At the ML-r²SCAN+rVV10 with HSE06 band edges level, a vacant selenium site (Va_Se) in Ga6Ag6Te9Pb2Se5 in P222_1, no. 17 (remark: further charges may be stable) shows a transition level above valence band (0/-1) of 0.83 eV. According to an ML model of a dielectric-dependent hybrid + spin-orbit coupling, CaSnO3/LaAl0.25Lu0.75O3 on PbTiO3(001) (remark: this method failed a lab check) has a hole barrier from the first layer into the second of -1.37 eV. At the ML-r²SCAN level, Cs5Au5SiSn4 in Pnn2 shows a formation energy of -0.39 eV per atom. According to ML-r²SCAN+rVV10 with HSE06 band edges, Pbca PdSe2(001) on P-3m1 CaMg2N2(0001) has a valence offset (film less substrate) of 0.02 eV.